Task: estimate the ML-r2SCAN and HSE06 result for La₃MnGaSe₇ (P6₃, No. 173).
Answer: largest shear d 61 pC/N

Q: What does ML-r2SCAN+rVV10 and r2SCAN give for Al₂TeS₂ (I4₁md, No. 109)?
A: The largest shear d is 5 pC/N.